# Learned estimates of DFT results for known or invented materials (not calculations)

Calculations on the (100) surface plane of Ta₃Zn (#223) with ML-r²SCAN yield a vacuum work function of 4.09 eV. Calculations on the (112) surface plane of LaNbSi₂Tc₂ (#1) with ML-r²SCAN yield a vacuum work function of 3.88 eV. Calculations on the (111) surface plane of Fe₂B (#70) with ML-r²SCAN yield a vacuum work function of 4.12 eV. With ML-r²SCAN, we obtain for the (021) surface plane of BeIr (#65) a vacuum work function of 4.93 eV.